Learned estimates of DFT results for known or invented materials.

With ML-r2SCAN+rVV10, we obtain for a-TiO2-HfO2-BaO (molar ratio 75:19:6) (remark: a learned potential made the glass) a formation energy of -3.42 eV per atom.

Calculations on NaCu4(AsO4)3 in C2/c with ML-r2SCAN yield an effective hole mass of 8.1 m_e.

With ML-r2SCAN+rVV10, we obtain for ZrMo2 (110) on top of BeO (10-10), coincidence cell 3 (remark: this method failed a lab check) a work of separation (WoS) of 1.51 J m⁻².

With ML-r2SCAN, we obtain for BaSrY4Mg4C6 in P-1 a shear modulus μ of 28.5 GPa.

With ML-r2SCAN+rVV10, we obtain for Ta2C (10-10) on top of YCuO2 (11-20) (remark: this method failed a lab check) a work of separation (WoS) of 3.04 J m⁻².

With ML-r2SCAN+rVV10, we obtain for SrCa3 in I-42d a predicted bandgap energy of 0.00 eV.

Calculations on monolayer MoSi2N4 on graphite with ML-r2SCAN+rVV10 yield an unrelaxed interfacial cleavage energy of 0.35 J m⁻².

Calculations on Ru2MnCu in P4/mmm with ML-r2SCAN yield a formation energy of 0.08 eV per atom.

With ML-r2SCAN, we obtain for Sc2La3Ga6Al9 in R-3m a shear modulus μ of 52 GPa.

With ML-r2SCAN+rVV10 with HSE06 band edges, we obtain for single-layer Sb2Te3/Pt3Sn (111) (remark: this method failed a lab check) an n-type Schottky barrier of -0.02 eV.

With ML-r2SCAN, we obtain for RbSF5 in Pbcm (remark: without LO-TO splitting) a highest-frequency Γ mode without LO–TO splitting of 790 cm-1.

Calculations on a carbon substitutional on oxygen in WOBr4 in I4 with ML-HSE06 (remark: further charges may be stable) yield a trap level E_t − E_v (0/-) of 1.28 eV.